Q: What does ML-r²SCAN give for Mg₄O₆Pd (space group P1, triclinic) (300 K)?
A: The isotopically pure κph is 10 W/mK.

Task: estimate the ML-r²SCAN result for rocksaline MgN₂W.
Answer: κL (avg., isotopically pure, 300 K, r2SCAN-BTE) 81 W/mK

Task: estimate the ML-r²SCAN+rVV10 result for Ca2SnS4 (space group Fddd) (at 300 K).
Answer: isotopically pure κph 2.4 W/mK

Q: What does ML-r²SCAN+rVV10 give for CoMgS₂ (space group Pna2₁, orthorhombic)?
A: The κL (avg., isotopically pure, 300 K, r2SCAN-BTE) is 17 W/mK.

Task: estimate the ML-r²SCAN+U result for B₄BiCr₃O₁₂ (space group R32, rhombohedral) (300 K).
Answer: isotopically pure κph 9 W/mK

Task: estimate the ML-r²SCAN+rVV10 result for As₂BaCaZn (space group Cmc2₁, orthorhombic) (300 K).
Answer: isotopically pure κph 2.2 W/mK

Task: estimate the ML-r²SCAN result for CaO₄Se (space group Cmce, orthorhombic) (300 K).
Answer: isotopically pure κph 4 W/mK

Task: estimate the ML-r²SCAN result for Ac₂CN₂S₂ (space group C2/m, monoclinic) (300 K).
Answer: isotopically pure κph 7 W/mK

Task: estimate the ML-r²SCAN+rVV10 result for Rb₄S₁₂SrU₃ (space group Im3̄m, cubic).
Answer: κL (avg., isotopically pure, 300 K, r2SCAN-BTE) 1.4 W/mK

Task: estimate the ML-r²SCAN result for CsAl(CO3)(OH)2 (space group Imma) (at 300 K).
Answer: isotopically pure κph 1.8 W/mK

Task: estimate the ML-r²SCAN result for O₆TaTbZn₂ (space group P1̄, triclinic) (300 K).
Answer: isotopically pure κph 3 W/mK

Q: What does ML-r²SCAN give for Al₅In₅S₈Te₁₂Zn₅ (space group P1̄, triclinic)?
A: The κL (avg., isotopically pure, 300 K, r2SCAN-BTE) is 2.5 W/mK.

Q: What does ML-r²SCAN give for AlCaO₄Y (space group Cmcm, orthorhombic) (300 K)?
A: The isotopically pure κph is 9 W/mK.

Task: estimate the ML-r²SCAN+rVV10 result for CaScLaSe4 (space group I222) (at 300 K).
Answer: isotopically pure κph 1.4 W/mK

Task: estimate the ML-r²SCAN result for Nd2O2Se (space group P-3m1).
Answer: κL (avg., isotopically pure, 300 K, r2SCAN-BTE) 14 W/mK

Q: What does ML-r²SCAN+U give for Mn₂O₇V₂ (space group P2₁, monoclinic) (300 K)?
A: The isotopically pure κph is 2.1 W/mK.